* KPt2Se3 (P-3m1), neutral missing selenium atom (v(Se)), Se-rich chemical potentials: ML-r2SCAN meta-GGA defect formation enthalpy ΔHf 2.67 eV
* CaMg(SO4)2 (R-3), neutral missing sulfur atom (v(S)), S-rich chemical potentials: ML-r2SCAN meta-GGA defect formation enthalpy ΔHf 9.28 eV
* GeSb4Te7 (P-3m1), neutral missing tellurium atom (v(Te)), Te-rich chemical potentials: ML-r2SCAN+rVV10 defect formation enthalpy ΔHf 1.48 eV
* Fr7Rb2Ag3As2I6 (R-3m), neutral missing iodine atom (v(I)), I-rich chemical potentials: ML-r2SCAN+rVV10 defect formation enthalpy ΔHf 3.67 eV